Estimated by a model fitted to DFT

1. diamond-cubic Si, arsenic–vacancy pair moving on the silicon sublattice, 1+ charge state: surrogate r2SCAN migration barrier 1.18 eV
2. wurtzite GaN in No. 186, fluorine dopant on a nitrogen site adjacent to interstitial nitrogen: ML-predicted HSE06 (remark: shallow levels aren't counted) (+1/-1) CTL above the VBM 3.08 eV
3. beta-Ga2O3, magnesium dopant on a gallium site adjacent to nickel at an interstitial site: ML-predicted HSE06 binding energy Eb for (Mg_Ga-Ni_i)⁰ from Mg_Ga⁻¹ + Ni_i⁺¹ (isolated defects minus complex) 0.64 eV
4. α-Al2O3 in No. 167, iron dopant on an aluminum site adjacent to a lithium dopant on an aluminum site: estimated HSE06 binding energy Eb for neutral defects (isolated defects minus complex) 1.25 eV
5. monoclinic HfO2 in P21/c, In on Hf's site next to K on Hf's site: ML-estimated HSE06 binding energy Eb for (In_Hf-K_Hf)⁻¹ from In_Hf⁻¹ + K_Hf⁰ (isolated defects minus complex) 0.76 eV
6. SiC in F-43m, Nb migration by the vacancy mechanism, 3C, on Si's site, paired with a vacancy of Si, charge +1: estimated HSE06 migration barrier 5.49 eV
7. diamond-cubic Ge in Fd-3m, P on Ge's site next to interstitial Mn: ML-HSE06 binding energy Eb for (P_Ge-Mn_i)⁺¹ from P_Ge⁺¹ + Mn_i⁰ (isolated defects minus complex) 0.16 eV
8. wurtzite AlN in P63mc, In on Al's site next to interstitial Co: estimated HSE06 (remark: shallow levels aren't counted) (+1/0) CTL above the VBM 4.4 eV
9. 2H-WSe2, titanium dopant on a tungsten site adjacent to a tungsten antisite on the selenium site: ML-HSE06 binding energy Eb for (Ti_W-W_Se)⁻¹ from Ti_W⁻¹ + W_Se⁰ (isolated defects minus complex) 0.05 eV
10. wurtzite ZnO in No. 186, nitrogen dopant on an oxygen site adjacent to a selenium dopant on an oxygen site: ML-estimated HSE06 (remark: shallow levels aren't counted) (0/-1) CTL above the VBM 1.63 eV
11. zinc-blende SiGe, indium dopant on a germanium site adjacent to an oxygen dopant on a germanium site, ordered alloy phase: surrogate HSE06 (remark: shallow levels aren't counted) (+1/0) CTL above the VBM 0.56 eV
12. rutile TiO2 in No. 136, germanium dopant on a titanium site adjacent to a titanium vacancy: surrogate HSE06 (remark: shallow levels aren't counted) (0/-4) CTL below the CBM 2.29 eV
13. Cu2O in Pn-3m, Mo migration by the interstitial mechanism, cuprite, charge +2: ML-estimated r2SCAN migration barrier 0.76 eV
14. bixbyite In2O3 in No. 206, sodium dopant on an indium site adjacent to a tin dopant on an indium site: ML-estimated HSE06 (remark: shallow levels aren't counted) (0/-1) CTL above the VBM 0.73 eV
15. BN in F-43m, La on B's site next to a vacancy of B: ML-HSE06 (remark: shallow levels aren't counted) (+1/0) CTL above the VBM 1.3 eV
16. m-ZrO2, indium dopant on a zirconium site adjacent to hydrogen at an interstitial site: ML-HSE06 binding energy Eb for (In_Zr-H_i)⁺¹ from In_Zr⁰ + H_i⁺¹ (isolated defects minus complex) 0.25 eV
17. hexagonal La2O3, diffusion of interstitial bromine, 1+ charge state: ML-estimated HSE06 migration barrier 1.01 eV
18. tetragonal SrTiO3, diffusion of interstitial hydrogen, 1- charge state: ML-r2SCAN migration barrier 0.79 eV
19. cubic Y2O3, hafnium dopant on an yttrium site adjacent to a lithium dopant on an yttrium site: ML-estimated HSE06 binding energy Eb for EF = Ev + Eg/2 (isolated defects minus complex) 0.71 eV
20. monoclinic InGaZnO4 in No. 10, aluminum dopant on a gallium site adjacent to a lanthanum dopant on an indium site, ordered alloy phase: ML-predicted HSE06 binding energy Eb for (Al_Ga-La_In)⁰ from Al_Ga⁰ + La_In⁰ (isolated defects minus complex) 0.03 eV
21. rock-salt MgO, iron–vacancy pair moving on the magnesium sublattice, 3- charge state: ML-estimated HSE06 migration barrier 1.78 eV
22. molybdenite (MoS2) in No. 194, niobium dopant on a molybdenum site adjacent to a tantalum dopant on a molybdenum site: ML-predicted HSE06 (remark: shallow levels aren't counted) (-1/-2) CTL above the VBM 0.36 eV